Values estimated by a neural network for possibly hypothetical materials:

ML-r2SCAN run on ordered HgSe0.5S0.5 (Cmmm) finished: interband ε_2 at 1 eV = 2.60
ML-r2SCAN run on Mg8IrGa2 (C2/m) finished: interband ε_2 at 1 eV = 33.7
ML-r2SCAN run on La2Mg6Sn3 (P-62m) finished: interband ε_2 at 1 eV = 26.1
ML-r2SCAN+rVV10 run on La2PbSb4 (P-4m2) finished: interband ε_2 at 1 eV = 19.9
ML-r2SCAN run on Sc6Mg2CSe (Fm-3m) finished: interband ε_2 at 1 eV = 18.8
ML-r2SCAN run on Ir2PdY2 (P6_3/mcm) finished: interband ε_2 at 1 eV = 34.4
ML-r2SCAN+rVV10 run on GeInPd2Te4 (I-4) finished: interband ε_2 at 1 eV = 12.7
ML-r2SCAN run on BaHf4In (Fmm2) finished: interband ε_2 at 1 eV = 29.7